Learned estimates of DFT results for possibly hypothetical materials.

| Compound | Space group | Case | Functional | Remark | Result |
|---|---|---|---|---|---|
| LiNaCO3 | P-62m | - | ML-r2SCAN | - | bulk modulus 58 GPa |
| zircon-type VNdO4 | - | - | ML-PBEsol+U | - | static dielectric constant 11.2 |
| Mn4MgLa4CaO16 | C222 | - | ML-r2SCAN | - | predicted band gap 1.65 eV |
| CoV10Dy3K2O24 | P1 | - | ML-r²SCAN+U | - | electron effective mass 11.2 electron masses |
| amorphous Al–Hf–Ti–La–O (13.5 at.% Al, 9.9 at.% Hf, 7.3 at.% Ti, 5.9 at.% La and 63.4 at.% O) | - | - | ML-r²SCAN+rVV10 | a learned potential made the glass | Young's modulus 126 GPa |
| GaSO4·5H2O | P-1 | (011) facet | ML-r²SCAN+rVV10 | - | ionization energy 7.02 eV |
| PbSnO3/LaAl0.25Sc0.75O3 on LSAT(001) | - | - | an ML model of a dielectric-dependent hybrid + SOC | this method failed a lab check | electron barrier from the first layer into the second 2.58 eV |
| BiCrVSc5 | Amm2 | - | ML-r2SCAN | - | shear modulus 36.2 GPa |